These calculated values have been blurred a little, so none is exact

Within approximate DFT-HSE06, a nearest-neighbor Mg(In)–Si(In) pair in InP is found to have a binding energy (positive if they attract) (Fermi level at the conduction band's bottom) of 0.27 eV.